These calculated values have been blurred a little, so none is exact

When Y on Sn's site next to a vacancy of Sn in alpha-SnO is calculated with approximate HSE06, the fixed-charge binding energy for Y_Sn(+1) + v_Sn(-2) → Y_Sn–v_Sn(-1) is 0.87 eV.
We ran approximate HSE06 on N on the O site beside an Al atom occupying a Zn site in wurtzite ZnO (P63mc) and found that its binding energy (positive if they attract) (Al_Zn(+1) + N_O(0) → Al_Zn–N_O(+1)) is 0.33 eV.
We ran approximate r2SCAN on the Ni interstitial, q = +2 in HfO2 (polar orthorhombic, unpaired electrons: 2) and found that its hopping barrier for long-range diffusion (along [0 0 1]) is 2.05 eV.
When the N_O substitutional defect adjacent to Si occupying one Y site in cubic Y2O3 is calculated with approximate HSE06, the binding energy (Fermi level at mid-gap) is 0.74 eV.
We ran approximate HSE06 on Ti substituting for Si beside P replacing a C atom in 4H-SiC (remark: at or just beyond a band edge in HSE06) and found that its 0/-1 level, VBM-referenced is 2.97 eV.
When a complex of substitutional Mg on the Hf sublattice and Sr at a Hf site in HfZrO4 (Pc) (an ordered alloy) is calculated with approximate HSE06 (remark: the host may rearrange around Mg_Hf–Sr_Hf(+2); the host may rearrange around Mg_Hf–Sr_Hf(+1)), the energy of the +2/+1 transition above the valence band top is 0.42 eV.
When As replacing a Si atom paired with a Ni atom at an interstitial site in silicon is calculated with approximate HSE06 (remark: As_Si–Ni_i(0) is lower with its parts further apart), the E(+1/0) − E_VBM is 1.44 eV.
When the nearest-neighbour pair of N substituting for O and a vacancy on the Zn sublattice in crystalline InGaZnO4, with Ga and Zn ordered in rows is calculated with approximate HSE06 (remark: N_O–v_Zn can rearrange into a lower defect), the binding energy at E_F = the conduction band's bottom is -0.78 eV.
We ran approximate HSE06 on a complex of N replacing an O atom and a vacancy on the O site in bixbyite Sc2O3 and found that its reaction energy gain for N_O(0) + v_O(+2) → N_O–v_O(+2) is -0.31 eV.
When interstitial Mn diffusion in Si3N4 (P63/m) (β-phase, charge +2, unpaired electrons: 5) is calculated with approximate r2SCAN, the migration barrier (along [0 0 1]) is 0.12 eV.
When interstitial Ru diffusion in ZrO2 (P21/c) (monoclinic, charge +1, unpaired electrons: 1) is calculated with approximate r2SCAN, the long-range migration barrier (within the (1 0 0) plane) is 3.1 eV.
When Al on the Ge site in hexagonal GeO2 is calculated with approximate HSE06, the 0/-1 charge-state transition energy above the VBM is 1.76 eV.
When Zr(i) carrying total charge +2 in α-Al2O3 is calculated with approximate r2SCAN, the kinetic barrier to long-range diffusion (along [0 0 1]) is 2.69 eV.
When N replacing a Ge atom paired with an extra, interstitial O atom in diamond-cubic Ge is calculated with approximate HSE06, the defect-pair binding energy for N_Ge(0) + O_i(0) → N_Ge–O_i(0) is 0.73 eV.
We ran approximate HSE06 on C on the S site beside C on the S site in bulk 2H-MoS2 and found that its defect-pair binding energy for C_S(-1) + C_S(-1) → C_S–C_S(-2) is 0.85 eV.
We ran approximate r2SCAN on mobile interstitial H with charge -1 in GaAs (zinc-blende) and found that its migration barrier (in all three dimensions) is 0.95 eV.